Predictions of a model fitted to DFT (not first-principles results).

non-crystalline As$_{64}$Te$_{32}$Ge$_4$ / ML-r²SCAN+rVV10 (remark: a learned potential made the glass) / formation energy: 0.12 eV/atom
non-crystalline SiO$_2$-Al$_2$O$_3$-GeO$_2$-ZrO$_2$ (21.7 mol% GeO$_2$, 14.3 mol% Al$_2$O$_3$ and 10.3 mol% ZrO$_2$, balance SiO$_2$) / ML-r²SCAN+rVV10 (remark: a learned potential made the glass) / formation energy: -2.81 eV/atom
non-crystalline Al$_{0.94}$Ge$_{0.06}$O$_{0.98}$N$_{0.36}$ / ML-r²SCAN+rVV10 (remark: a learned potential made the glass) / formation energy: -2.58 eV/atom
non-crystalline Y$_2$O$_3$-doped ZrO$_2$ (7.5 mol% Y$_2$O$_3$) / ML-r²SCAN+rVV10 (remark: a learned potential made the glass) / formation energy: -3.70 eV/atom
non-crystalline Al$_{0.52}$Ta$_{0.48}$O$_{1.12}$N$_{0.58}$ / ML-r²SCAN+rVV10 (remark: a learned potential made the glass) / formation energy: -2.45 eV/atom
non-crystalline Si$_{0.21}$C$_{0.42}$N$_{0.06}$H$_{0.31}$ (density 2.207 g/cm³) / ML-r²SCAN+rVV10 (remark: a learned potential made the glass) / formation energy: 0.06 eV/atom
non-crystalline Se$_{39}$Mg$_{31}$Si$_{16}$Sb$_{14}$ / ML-r²SCAN+rVV10 (remark: a learned potential made the glass) / formation energy: -0.75 eV/atom
non-crystalline In$_2$O$_3$-MgO-ZnO-GeO$_2$ (20.4 mol% MgO, 17.5 mol% ZnO and 16.1 mol% GeO$_2$, balance In$_2$O$_3$) / ML-r²SCAN+rVV10 (remark: a learned potential made the glass) / formation energy: -1.88 eV/atom
non-crystalline Ge$_{50}$Si$_{27}$Se$_{16}$S$_7$ / ML-r²SCAN+rVV10 (remark: a learned potential made the glass) / formation energy: 0.01 eV/atom
amorphous La67Al33 at 2.464 g/cm³ / ML-r²SCAN+rVV10 (remark: a learned potential made the glass) / formation energy: -0.07 eV/atom
amorphous Zr46Ba54 / ML-r2SCAN (remark: a learned potential made the glass) / formation energy: 0.09 eV/atom
non-crystalline In$_2$O$_3$/Ta$_2$O$_5$-doped SnO$_2$ (11.9 mol% In$_2$O$_3$ and 7.1 mol% Ta$_2$O$_5$) / ML-r²SCAN+rVV10 (remark: a learned potential made the glass) / formation energy: -1.93 eV/atom
amorphous Ge83Sr12La5 oxide / ML-r²SCAN+rVV10 (remark: a learned potential made the glass) / formation energy: -1.98 eV/atom
non-crystalline Al$_2$O$_3$-ZrO$_2$ (31.9 mol% ZrO$_2$, balance Al$_2$O$_3$) / ML-r²SCAN+rVV10 (remark: a learned potential made the glass) / formation energy: -3.31 eV/atom
a-Fe$_{70}$Ta$_{16}$B$_{14}$ / ML-r2SCAN (remark: a learned potential made the glass) / formation energy: 0.06 eV/atom
non-crystalline In$_{0.84}$Al$_{0.09}$Ga$_{0.07}$O$_{1.5}$ / ML-r²SCAN+rVV10 (remark: a learned potential made the glass) / formation energy: -1.92 eV/atom